Neural-network predictions for materials that may not exist (not simulated directly).

Formula & Method & Barrier height Φ_Bn [eV] \\
\hline
Rh(111)/SnO(001) (litharge structure) interface & ML-r²SCAN+rVV10 with HSE06 band edges & -0.06 \\
Bi(0001)/SiO2(001) (α-cristobalite structure) interface & ML-r²SCAN+rVV10 with HSE06 band edges & 3.04 \\
Pt3Sn(111)/Sr-terminated SrZrO3(101) (orthorhombic perovskite structure) interface & ML-r²SCAN+rVV10 with HSE06 band edges & 2.29 \\
Ir(111)/AlF3(10−10) (rhombohedral trifluoride structure) interface & ML-r²SCAN+rVV10 with HSE06 band edges & 3.09 \\
Ni(111) on CaTiO3(001) (orthorhombic perovskite structure) & ML-r²SCAN+rVV10 with HSE06 band edges & 0.29 \\
RuAl(110)/Sr2TiO4(001) (K2NiF4 structure) interface & ML-r²SCAN+rVV10 with HSE06 band edges & 0.45 \\
Cd(0001) on ThO2(111) (fluorite structure) & ML-r²SCAN+rVV10 with HSE06 band edges & 2.37 \\
Li(110)/TiO2(101) (anatase structure) interface & ML-r²SCAN+rVV10 with HSE06 band edges & -0.04 \\